ML-r²SCAN+rVV10 gives orthorhombic BaYAgSe$_{3}$ (Cmcm) (remark: without LO-TO splitting) a maximum zone-center phonon frequency (no LO-TO splitting) of 193 cm^-1.
ML-r²SCAN+U gives CaB2TeO6 (R-3) (remark: without LO-TO splitting) a maximum zone-center phonon frequency (no LO-TO splitting) of 1256 cm^-1.
ML-r2SCAN meta-GGA gives hexagonal KCdBO$_{3}$ (P-6) (remark: without LO-TO splitting) a maximum zone-center phonon frequency (no LO-TO splitting) of 1300 cm^-1.
ML-r2SCAN meta-GGA gives monoclinic Ba$_{2}$Y$_{2}$MgSi$_{5}$Ge$_{4}$ (C2/m) (remark: without LO-TO splitting) a maximum zone-center phonon frequency (no LO-TO splitting) of 407 cm^-1.
ML-r²SCAN+rVV10 gives triclinic Ca$_{2}$Mg$_{6}$Ag$_{5}$Sb (P-1) (remark: without LO-TO splitting) a maximum zone-center phonon frequency (no LO-TO splitting) of 273 cm^-1.
ML-r²SCAN+U gives triclinic LaY$_{4}$CoCuSe$_{5}$ (P-1) (remark: without LO-TO splitting) a maximum zone-center phonon frequency (no LO-TO splitting) of 243 cm^-1.
ML-r2SCAN meta-GGA gives orthorhombic PdFeS$_{2}$ (Pmna) (remark: without LO-TO splitting) a maximum zone-center phonon frequency (no LO-TO splitting) of 389 cm^-1.
ML-r2SCAN meta-GGA gives ZnRhTaO6 (P-31c) (remark: without LO-TO splitting) a maximum zone-center phonon frequency (no LO-TO splitting) of 741 cm^-1.
ML-r²SCAN+U gives monoclinic SrFeTaO$_{5}$ (C2/c) (remark: without LO-TO splitting) a maximum zone-center phonon frequency (no LO-TO splitting) of 883 cm^-1.
ML-r²SCANh predicts that monoclinic Ho$_{3}$Sc$_{2}$Al$_{2}$GaO$_{12}$ (Pc) (remark: without LO-TO splitting) has a maximum zone-center phonon frequency (no LO-TO splitting) of 725 cm^-1.
ML-r2SCAN meta-GGA predicts that triclinic Nd$_{2}$Cu(SO$_{4}$)$_{2}$(TeO$_{3}$)$_{2}$ (P-1) (remark: without LO-TO splitting) has a maximum zone-center phonon frequency (no LO-TO splitting) of 1182 cm^-1.
ML-r2SCAN meta-GGA gives monoclinic Na$_{2}$Hf$_{4}$O$_{9}$ (C2/m) (remark: without LO-TO splitting) a maximum zone-center phonon frequency (no LO-TO splitting) of 848 cm^-1.
ML-r²SCAN+rVV10 predicts that tetragonal AgY$_{4}$AlSe$_{8}$ (P-42m) (remark: without LO-TO splitting) has a maximum zone-center phonon frequency (no LO-TO splitting) of 351 cm^-1.
ML-r²SCAN+rVV10 predicts that monoclinic Rb$_{2}$VSe$_{2}$S (C2/m) (remark: without LO-TO splitting) has a maximum zone-center phonon frequency (no LO-TO splitting) of 480 cm^-1.
ML-r2SCAN meta-GGA predicts that orthorhombic KOH·H$_{2}$O (Cmc2$_{1}$) (remark: without LO-TO splitting) has a maximum zone-center phonon frequency (no LO-TO splitting) of 3688 cm^-1.
ML-r2SCAN meta-GGA predicts that tetragonal SrGa$_{2}$Ge$_{2}$ (I4/mmm) (remark: without LO-TO splitting) has a maximum zone-center phonon frequency (no LO-TO splitting) of 221 cm^-1.
ML-r2SCAN meta-GGA predicts that RbCl (Pm-3m) (remark: without LO-TO splitting) has a maximum zone-center phonon frequency (no LO-TO splitting) of 117 cm^-1.
ML-r²SCAN+rVV10 predicts that monoclinic CaSn$_{2}$F$_{8}$ (C2/m) (remark: without LO-TO splitting) has a maximum zone-center phonon frequency (no LO-TO splitting) of 553 cm^-1.
ML-r2SCAN meta-GGA predicts that trigonal CsRb$_{3}$Th$_{8}$Sb$_{12}$ (P-3m1) (remark: without LO-TO splitting) has a maximum zone-center phonon frequency (no LO-TO splitting) of 154 cm^-1.
ML-r2SCAN meta-GGA predicts that Lu2(CN2)3 (C2/m) (remark: without LO-TO splitting) has a maximum zone-center phonon frequency (no LO-TO splitting) of 2160 cm^-1.
ML-r2SCAN meta-GGA gives Ni2ZnTeO6 (R-3) (remark: without LO-TO splitting) a maximum zone-center phonon frequency (no LO-TO splitting) of 701 cm^-1.
ML-B3LYP gives monoclinic InLuP$_{2}$ (P2/c) (remark: without LO-TO splitting) a maximum zone-center phonon frequency (no LO-TO splitting) of 318 cm^-1.
ML-r²SCAN+rVV10 gives orthorhombic Nd$_{3}$GaS$_{6}$ (Cmc2$_{1}$) (remark: without LO-TO splitting) a maximum zone-center phonon frequency (no LO-TO splitting) of 369 cm^-1.
ML-r2SCAN meta-GGA predicts that orthorhombic Na$_{4}$AlGaS$_{5}$ (Cmcm) (remark: without LO-TO splitting) has a maximum zone-center phonon frequency (no LO-TO splitting) of 503 cm^-1.